C$_3$In$_2$N$_6$ (P6$_3$/mcm, no. 193), diffusion of interstitial C, ion charge: 2, path: the easiest by ML-r²SCAN on a learned potential's paths -> diffusion barrier 0.82 eV
bcc Cr, migration of the Cr vacancy, path: the easiest by ML-r²SCAN on a learned potential's paths -> diffusion barrier 1.72 eV
H$_2$HfSe (R3m, no. 160), migration of the Se vacancy, ion charge: -2, path: the easiest by ML-r²SCAN+rVV10 on a learned potential's paths -> diffusion barrier 2.43 eV
Bi$_2$O$_2$Te (I4/mmm, no. 139), migration of the O vacancy, ion charge: -2, path: the easiest by ML-r²SCAN on a learned potential's paths -> diffusion barrier 0.45 eV